Surrogate-model predictions for possibly hypothetical materials (not simulated directly).

Calculations on Sc3SeBr7 [No. 156] with ML-r²SCAN+rVV10 yield a hole mass (in the ab plane) of 3.2 m_e.
With ML-r²SCAN+rVV10, we obtain for PtCrS4 [P2/m] an elastic constant (C12) of 43 GPa.
With ML-DFT (r2SCAN), we obtain for NiMg7Ge2 [No. 156] a permittivity at 633 nm (ε1) of 13.0.
With ML-DFT (r2SCAN), we obtain for AsPSr3 [No. 161] a magnetic moment of 0.000 μB/atom.
Calculations on Y4Fe5Sn4Ge2Ir2 [No. 12] with ML-DFT (r2SCAN) yield a bulk over shear modulus of 2.00.
Calculations on FPTe [No. 62] with ML-DFT (r2SCAN) yield a density of 4.36 g/cm³.
With ML-DFT (r2SCAN), we obtain for ZnAg2GeO2S2 [No. 5] (at T = 300 K) a heat capacity weighted anharmonic linewidth percent of frequency of 6.19.
Calculations on Y3CaIn2 [Cmmm] with ML-DFT (r2SCAN) yield a plasmonic quality −ε1/ε2 at 633 nm of 0.13.
Calculations on BiMg3N [No. 194] with ML-r²SCAN+rVV10 yield a minimum lattice thermal conductivity of 0.796 W/(m K).
With ML-r²SCAN+U, we obtain for Mn4Ni3Si3O12Se [No. 218] a vibrational free energy (200 K) of 63.9 meV/atom.
With ML-r²SCAN+rVV10 with HSE06 band edges, we obtain for the Va_P defect in AlIn26P27 [No. 216] (remark: further charges may be stable) a transition level below conduction band (+1/0) of 0.44 eV.
With ML-DFT (r2SCAN), we obtain for the (110) surface of LaAgPd2 [Cmcm] a tensile surface stress averaged over directions of 1.01 N/m.